* amorphous Y-doped HfO2 (9 cation % Y): ML-r2SCAN with HSE06's shift (remark: a learned potential made the glass; this method failed a lab check) predicted E_g (Tauc) 5.5 eV
* 1L-MoSSe (Se side down) contacted by PdBi2: ML-r2SCAN+rVV10 work of separation without relaxation 0.4 J m-2
* junction between Zn0.0625Cd0.0625Mg0.875S and Al0.9375Ga0.0625As0.25P0.75 (substrate: GaAs(001)): ML-HSE06 with spin–orbit coupling (remark: this method failed a lab check) E_c(Al0.9375Ga0.0625As0.25P0.75) - E_c(Zn0.0625Cd0.0625Mg0.875S) -0.4 eV
* junction between In0.4375Ga0.5625As0.625P0.375 and AlAs (substrate: In0.25Ga0.75As(001)): ML-HSE06 with spin–orbit coupling (remark: this method failed a lab check) E_c(AlAs) - E_c(In0.4375Ga0.5625As0.625P0.375) 0.3 eV
* Ba2ScTaS6 (R-3m): ML-r2SCAN and r2SCAN+rVV10 high-frequency dielectric constant ε_∞ 9
* ZnMg2Te3 (Cc), Li dopant on a Mg site, growth conditions giving the lowest defect formation energy: ML-r2SCAN+rVV10 with HSE06 band edges (remark: further charges may be stable) midgap formation energy 0.0 eV
* 1L-GeS contacted by Cu3Au(111): ML-r2SCAN+rVV10 with HSE06 band edges (remark: this method failed a lab check) Φ_Bn 1.1 eV
* amorphous Zn-Si-Ti-Mg-O (cation ratio Zn:Si:Ti:Mg = 39:37:18:6): an ML model of a learned potential mass density 3.4 g/cm^3
* Ti3AlNdPb3O12 (P1), missing O atom: ML-r2SCAN with HSE06 band edges (remark: further charges may be stable; 4f levels left out) acceptor ionization energy (0/1-) 3.0 eV
* TaC(100) (Fm-3m)/BaTe(100) (Fm-3m): ML-r2SCAN+rVV10 (remark: this method failed a lab check) W_sep 0.7 J m-2
* ZrNi3 on 4H-SiC(000-1): ML-r2SCAN interfacial energy σ 1.3 J m-2
* VCr3Te12Pt2 (R-3): ML-r2SCAN+rVV10 predicted E_g 0.0 eV
* ordered Rb0.5Na0.5DyO2 (P6_3/mmc): ML-r2SCAN+D4 G-modulus 52 GPa
* junction between BaSnO3 and PbZrxSn1−xO3 (x = 0.25) (substrate: K0.5Ag0.5NbO3(001)): an ML model of a dielectric-dependent hybrid with spin–orbit coupling (remark: this method failed a lab check) E_v(BaSnO3) - E_v(PbZr0.25Sn0.75O3) -1.2 eV
* YKTe2 (R-3m), (10-14) facet: ML-r2SCAN+rVV10 valence band maximum below the vacuum level 4.8 eV
* YGa(BO3)2 (R32): ML-r2SCAN, quasi-harmonic to first order mean linear thermal expansion coefficient at room temperature from r2SCAN 5 10⁻⁶/K